Output of a DFT surrogate for materials that may not exist:

single-layer WS₂ with an a-Ti₀.₉Lu₀.₁O₁.₉₅ overlayer by ML-r²SCAN with hybrid band edges (remark: a learned potential made the glass; this method failed a lab check) -> electron barrier 0.2 eV
amorphous Hf2Nb2O9 on GaN by ML-r²SCAN with hybrid band edges (remark: a learned potential made the glass; this method failed a lab check) -> electron barrier 1.1 eV
single-layer MoS₂ with an a-Si₀.₈Ho₀.₂O₀.₇₆N₀.₇₆ overlayer by ML-r²SCAN with hybrid band edges (remark: a learned potential made the glass; this method failed a lab check; 4f levels left out) -> electron barrier 2.3 eV
amorphous Ga0.7Ti0.3O1.65 on GaP by ML-r²SCAN with hybrid band edges (remark: a learned potential made the glass; this method failed a lab check) -> electron barrier 0.4 eV
single-layer WSe₂ with an a-Be₀.₆Ge₀.₄O₁.₄ overlayer by ML-r²SCAN with hybrid band edges (remark: a learned potential made the glass; this method failed a lab check) -> electron barrier 0.8 eV
single-layer WS₂ with an a-Al₀.₉Ca₀.₁O₁.₄₅ overlayer by ML-r²SCAN with hybrid band edges (remark: a learned potential made the glass; this method failed a lab check) -> electron barrier 2.1 eV
4H-SiC with an a-Hf₀.₇Nb₀.₃O₁.₈₄N₀.₂ overlayer by ML-r²SCAN with hybrid band edges (remark: a learned potential made the glass; this method failed a lab check) -> electron barrier -0.1 eV
3C-SiC with an a-Pr₀.₈Be₀.₂O₀.₈₅N₀.₃₇ overlayer by ML-r²SCAN with hybrid band edges (remark: a learned potential made the glass; this method failed a lab check; 4f levels left out) -> electron barrier 1.4 eV
amorphous Sm0.5Si0.5O1.5N0.17 on Ge by ML-r²SCAN with hybrid band edges (remark: a learned potential made the glass; this method failed a lab check; 4f levels left out) -> electron barrier 3.1 eV
GaN with an a-Tm₀.₅Hf₀.₅O₁.₅N₀.₁₇ overlayer by ML-r²SCAN with hybrid band edges (remark: a learned potential made the glass; this method failed a lab check; 4f levels left out) -> electron barrier 1.6 eV
single-layer MoSe₂ with an a-Si₀.₇Hf₀.₃O₂ overlayer by ML-r²SCAN with hybrid band edges (remark: a learned potential made the glass; this method failed a lab check) -> electron barrier 2.3 eV
InGaAs₂ with an a-AlTaO₄ overlayer by ML-r²SCAN with hybrid band edges (remark: a learned potential made the glass; this method failed a lab check) -> electron barrier 2.5 eV
amorphous La0.8Al0.2O1.5 on 4H-SiC by ML-r²SCAN with hybrid band edges (remark: a learned potential made the glass; this method failed a lab check) -> electron barrier 0.5 eV
GaAs with an a-Si₀.₇Al₀.₃O₀.₇₄N₀.₇₄ overlayer by ML-r²SCAN with hybrid band edges (remark: a learned potential made the glass; this method failed a lab check) -> electron barrier 2.7 eV
single-layer WS₂ with an a-Si₀.₈Ba₀.₂S₁.₈ overlayer by ML-r²SCAN with hybrid band edges (remark: a learned potential made the glass; this method failed a lab check) -> electron barrier 1.8 eV
4H-SiC with an a-Er₀.₅Mg₀.₅O₀.₉₁N₀.₂₃ overlayer by ML-r²SCAN with hybrid band edges (remark: a learned potential made the glass; this method failed a lab check; 4f levels left out) -> electron barrier -0.3 eV
GaN with an a-Sn₀.₉Rh₀.₁O₁.₉₅ overlayer by ML-r²SCAN with hybrid band edges (remark: a learned potential made the glass; this method failed a lab check) -> electron barrier -1.1 eV
Si with an a-Tb₂O₃ overlayer by ML-r²SCAN with hybrid band edges (remark: a learned potential made the glass; this method failed a lab check; 4f levels left out) -> electron barrier 1.5 eV
amorphous In0.9Ti0.1O1.55 on monolayer WS2 by ML-r²SCAN with hybrid band edges (remark: a learned potential made the glass; this method failed a lab check) -> electron barrier -1.0 eV
GaN with an a-Hf₀.₅Ge₀.₅O₁.₂₂N₀.₅₂ overlayer by ML-r²SCAN with hybrid band edges (remark: a learned potential made the glass; this method failed a lab check) -> electron barrier 1.2 eV
InAlAs₂ with an a-Tm₀.₈Tb₀.₂O₁.₅ overlayer by ML-r²SCAN with hybrid band edges (remark: a learned potential made the glass; this method failed a lab check; 4f levels left out) -> electron barrier 1.6 eV
single-layer MoS₂ with an a-Dy₀.₇Hf₀.₃S₁.₆₅ overlayer by ML-r²SCAN with hybrid band edges (remark: a learned potential made the glass; this method failed a lab check; 4f levels left out) -> electron barrier 1.7 eV
amorphous Si0.6Ga0.4O1.8 on InGaAs2 by ML-r²SCAN with hybrid band edges (remark: a learned potential made the glass; this method failed a lab check) -> electron barrier 2.9 eV
GaN with an a-P₀.₅Sc₀.₅O₁.₂₂N₀.₅₂ overlayer by ML-r²SCAN with hybrid band edges (remark: a learned potential made the glass; this method failed a lab check) -> electron barrier 2.7 eV